In place of calculations or measurements, all entries below give a machine-learned model's estimate of what the named method would yield. Some random noise has been added.

For the energy of segregation (dopant at the optimal interface site minus dopant in the semiconductor) of the amorphous In0.9P0.1O1.6/Si(001) heterointerface hosting the Mn interstitial (remark: an idealized interface; a learned potential made the glass), ML-estimated r2SCAN yields 0.0 eV.
The predicted segregation energy (energy change on moving the dopant from inside the semiconductor to its most stable interface site) for the Ti_i defect at the junction of Y and Ge(001) (remark: an idealized interface), using ML-estimated r2SCAN, is -2.56 eV.
The entry for one Ta atom in an interstitial position at an interface site in the Sr (fcc)/Si(110) stack (remark: an idealized interface) records the ML-estimated r2SCAN segregation energy as -1.3 eV.
With exchange and correlation described by ML-estimated r2SCAN, the best-site segregation energy for amorphous Ta0.8B0.2O2.3 on Si3Ge(001) with one Ag atom in an interstitial position at the interface (remark: an idealized interface; a learned potential made the glass) is -1.1 eV.
The ML-estimated r2SCAN prediction for the interfacial dopant segregation energy of a single N atom replacing Si at the plane of contact between NiSi2 and SiGe(001) (remark: an idealized interface) is about -1.3 eV.
Note on the Ge-on-Si substitution in the interfacial region of Mg/Si(111) (remark: an idealized interface): bulk-to-interface transfer energy (dopant energy at the best interface site minus that in the semiconductor) with ML-estimated r2SCAN is 0.35 eV.
For interstitial H at the interface of SiGe(001) with an overlayer of NbIr (remark: an idealized interface), we find the ML-estimated r2SCAN dopant segregation energy (positive if the dopant prefers the semiconductor interior to every interface site) to be -1.8 eV.
Property: segregation energy (final minus initial energy as the dopant leaves the semiconductor interior for the best interface site); system: Te substituting for Ge at the interface of Pb on Ge(001) (remark: an idealized interface); ML-estimated r2SCAN value: about -2.3 eV.
For substitutional Sn at the Er5Si3/Si(111) interface (remark: an idealized interface), the ML-estimated r2SCAN bulk-to-interface segregation energy is -1.1 eV.
The segregation energy per atom (most stable interface position minus a position inside the semiconductor) that ML-estimated r2SCAN assigns to a substitutional Sb atom where amorphous Y2O3 meets SiGe(001) (remark: an idealized interface; a learned potential made the glass) is -0.3 eV.
The ML-estimated r2SCAN result for the dopant segregation energy of interstitial Ni sitting between the Ta2Si film and the Si(001) surface (remark: an idealized interface) is about -2.0 eV.
Entry for an interstitial Co atom at an interface site in the Ni3B/SiGe(110) stack (remark: an idealized interface): ML-estimated r2SCAN interface segregation energy (referenced to the dopant inside the semiconductor, negative if the best interface site attracts it) = -2.6 eV.
Result for the B interstitial sitting between the Zn (hcp) film and the Si(111) surface (remark: an idealized interface), ML-estimated r2SCAN level, bulk-to-interface segregation energy: about -2.0 eV.
The entry for an extra Ti atom between lattice sites at the interface that SiGe(001) forms with Hf5Ge3 (remark: an idealized interface) records the ML-estimated r2SCAN bulk-to-interface transfer energy (dopant energy at the best interface site minus that in the semiconductor) as -2.2 eV.
For the Mo_i defect at the interface that SiGe(110) forms with V3Ge (remark: an idealized interface), ML-estimated r2SCAN gives the segregation energy (dopant energy at the best interface site minus that inside the semiconductor) as -2.23 eV.
The short answer is that the ML-estimated r2SCAN minimum segregation energy (interface minus semiconductor interior, at the most favourable site) for Se on the Si sublattice at the interface that Si(001) forms with amorphous Ho2Si2O7 (remark: an idealized interface; a learned potential made the glass) is about -1.41 eV.
Within ML-estimated r2SCAN, the interface segregation energy for one Cl atom in an interstitial position at the Si(001) face beneath a layer of LaC2 (remark: an idealized interface) comes to about -5.3 eV.
For reference, the ML-estimated r2SCAN minimum segregation energy (interface minus semiconductor interior, at the most favourable site) for TiSi (FeB type) on SiGe(110) with Cr at an interstitial site at the interface (remark: an idealized interface) is -2.3 eV.
